# Neural-network predictions for possibly hypothetical materials (not simulated directly)

melt-quenched amorphous La₆₂N₃₈ (ρ = 1.812 g/cm³) / ML-r2SCAN+rVV10 (remark: a learned potential made the glass) / elastic modulus: 43.1 GPa
Ca2P2Se6 (P21/c) / ML-r²SCAN / effective mass (holes): 1.86 m0
Pd₂RaP₄ (P6̄, No. 174) / ML-r²SCAN / predicted band gap: 0.00 eV
crystalline Ni3W on amorphous HfSiO4 / ML-r²SCAN (remark: a learned potential made the glass; this method failed a lab check) / metal gate effective work function: 4.60 eV